Estimated by a model fitted to DFT

formula & symmetry & system & theory & result \\
\hline
YOF & - & Li on Y moving with a neighbouring V_Y [-5], rhombohedral & ML-predicted HSE06 & migration barrier 2.36 eV \\
SiO2 & P3221 & Se interstitial with charge -2, α-quartz & ML-predicted r2SCAN & activation energy for migration 0.61 eV \\
wurtzite BeO & - & Ge-on-Be substitution as a nearest neighbour of a single Mg atom replacing Be & ML-predicted HSE06 & stabilization energy of the pair in Ge_Be(0) + Mg_Be(0) → Ge_Be–Mg_Be(0) 0.32 eV \\
wurtzite GaN & - & nearest-neighbour pair of S substituting for N and a vacancy left by a missing N atom & estimated HSE06 & defect-pair binding energy for S_N(+1) + v_N(-1) → S_N–v_N(0) 1.03 eV \\